A fitted model's guesses for materials that may not exist (not calculations)

Crystal  Space group  Case  Method  Remark  Result
AsCl6F3  P3  -  ML-r²SCAN+rVV10  -  hole mass 11 m₀
LaNdInGe2  P4/n  -  ML-r²SCAN  -  shear modulus 35 GPa
Sr4Ta3VO12  Im-3m  (111) slab  ML-r²SCAN  -  E_surf 1.3 J/m²
VSiTe3  P21/m  -  ML-r²SCAN  -  shear modulus 14 GPa
H solute in Ag at 400 K  -  -  ML-r²SCAN  -  Gibbs energy of GB segregation 0.0 eV
melt-quenched amorphous Ag–Ga–In–Te (62 at.% Ag, 9 at.% Ga, 9 at.% In and 20 at.% Te)  -  -  ML-r²SCAN with HSE06's shift  a learned potential made the glass; this method failed a lab check  predicted optical band gap (Tauc) 1.3 eV
La3Al5O12  Ia-3d  -  ML-r²SCAN  -  high-frequency dielectric constant ε∞ (r2SCAN) 3.6
WB on AlN(000-1)  -  -  ML-r²SCAN  -  specific interface energy γi 2.8 J/m²